Within ML-r2SCAN+rVV10 with HSE06 band edges, Ba₃In₂O₆ (001)/lanthanum zirconate (110) is found to have a valence offset (film less substrate) of 0.74 eV.

Within ML-r2SCAN+rVV10 with HSE06 band edges, dysprosium chloride (021)/hexagonal boron nitride (0001) (remark: 4f levels left out) is found to have a valence offset (film less substrate) of -1.91 eV.

Within ML-r2SCAN+rVV10 with HSE06 band edges, Pmc21 AlGaN2(010) [wurtzite (10-10)] on P42/mnm SnO2(100) is found to have a valence offset (film less substrate) of 1.38 eV.

indium fluoride (01-12)/tin dioxide (110) was studied in ML-r2SCAN+rVV10 with HSE06 band edges, where its valence offset (film less substrate) equals -2.13 eV.

Within ML-r2SCAN+rVV10 with HSE06 band edges, cubic hafnium oxide (110)/CaMg₂Sb₂ (0001) is found to have a valence offset (film less substrate) of -4.07 eV.

calcium selenide (100)/scandium niobate (010) was studied in ML-r2SCAN+rVV10 with HSE06 band edges, where its valence offset (film less substrate) equals 3.02 eV.

Within ML-r2SCAN+rVV10 with HSE06 band edges, calcium selenide (100)/CaGeN₂ (110) is found to have a valence offset (film less substrate) of 0.44 eV.

sodium chloride (100)/calcium peroxide (001) was studied in ML-r2SCAN+rVV10 with HSE06 band edges, where its valence offset (film less substrate) equals -1.16 eV.

praseodymium aluminate (01-12)/zinc-blende boron nitride (111)B was studied in ML-r2SCAN+rVV10 with HSE06 band edges (remark: 4f levels left out), where its valence offset (film less substrate) equals -1.48 eV.

tungsten trioxide (001)/zinc oxide (0001)A was studied in ML-r2SCAN+rVV10 with HSE06 band edges, where its valence offset (film less substrate) equals -0.54 eV.

lithium iodide (110)/cubic zirconia (110), coincidence cell 2 was studied in ML-r2SCAN+rVV10 with HSE06 band edges, where its valence offset (film less substrate) equals 1.81 eV.

lithium fluoride (100)/hafnium triselenide (001), coincidence cell 2 was studied in ML-r2SCAN+rVV10 with HSE06 band edges, where its valence offset (film less substrate) equals -3.70 eV.

Fd-3m ZnAl2O4(110) on F-43m BN(110) was studied in ML-r2SCAN+rVV10 with HSE06 band edges, where its valence offset (film less substrate) equals -1.49 eV.

Fm-3m RbH(110) on P213 FeSi(100) was studied in ML-r2SCAN+rVV10 with HSE06 band edges, where its valence offset (film less substrate) equals -1.93 eV.

zinc orthostannate (100) [spinel (110)]/strontium stannate (010) was studied in ML-r2SCAN+rVV10 with HSE06 band edges, where its valence offset (film less substrate) equals 0.42 eV.

antimony selenide (100)/AlInP₂ (112) [zincblende (110)], coincidence cell 2 was studied in ML-r2SCAN+rVV10 with HSE06 band edges, where its valence offset (film less substrate) equals -0.21 eV.

Within ML-r2SCAN+rVV10 with HSE06 band edges, Fm-3m SrO(100) on Pm-3m PbTiO3(110) is found to have a valence offset (film less substrate) of -0.02 eV.

Within ML-r2SCAN+rVV10 with HSE06 band edges, CaSnF₆ (01-12)/AlInN₂ (100) [wurtzite (11-20)] is found to have a valence offset (film less substrate) of -4.41 eV.

Within ML-r2SCAN+rVV10 with HSE06 band edges, Fm-3m CaO(100) on P-4m2 InGaAs2(100) [zincblende (110)] is found to have a valence offset (film less substrate) of -2.08 eV.

R-3m LaCuO2(11-20) on F-43m GaAs(110) was studied in ML-r2SCAN+rVV10 with HSE06 band edges, where its valence offset (film less substrate) equals -1.43 eV.

strontium molybdate (001)/indium phosphide (110) was studied in ML-r2SCAN+rVV10 with HSE06 band edges, where its valence offset (film less substrate) equals -3.33 eV.

Within ML-r2SCAN+rVV10 with HSE06 band edges, P21/c ZrO2(11-1) on F-43m AlSb(100) is found to have a valence offset (film less substrate) of -4.06 eV.

tellurium trioxide (01-12)/tellurium dioxide (101) was studied in ML-r2SCAN+rVV10 with HSE06 band edges, where its valence offset (film less substrate) equals -1.78 eV.

Within ML-r2SCAN+rVV10 with HSE06 band edges, barium bromide (100)/hexagonal cadmium sulfide (10-10) is found to have a valence offset (film less substrate) of -0.99 eV.